# Surrogate-model predictions for real and hypothetical materials (not simulated directly)

crystal  space group  system  functional  remark  result
tetragonal Pt2Si(101)/cubic RuSi(100) contact  -  -  ML-r2SCAN+rVV10 with HSE06 band edges  this method failed a lab check  Schottky barrier to the conduction band 0.47 eV
monolayer PtS2 on Ru(10-10)  -  -  ML-r2SCAN+rVV10  -  work of adhesion W_adh for rigid separation 3.37 J/m²
Y4HfN5  I4/m  (001) surface  ML-RPBE  -  ΔE_C (RPBE) 2.84 eV
amorphous Hf71La29 oxynitride with 19% N  -  -  ML-r2SCAN with HSE06's shift  a learned potential made the glass; this method failed a lab check  predicted optical band gap (Tauc) 3.89 eV
In0.5625Al0.125Ga0.3125P/Al0.3125Ga0.6875As0.1875P0.8125 on GaAs(001)  -  -  ML-HSE06+SOC  this method failed a lab check  conduction-band offset (second layer minus the first layer) -0.14 eV
orthorhombic SrZrO3(001) covered by hexagonal MoTe2(0001), fit 3  -  -  ML-r2SCAN+rVV10  this method failed a lab check  ideal work of separation 0.37 J/m²
O1 Se1 Sn2  P42/m  -  ML-r2SCAN+rVV10  -  hole effective mass 0.64 m_e
Al1 B1 Fe3  C2/m  -  ML-r2SCAN meta-GGA  -  heat of formation -0.16 eV/atom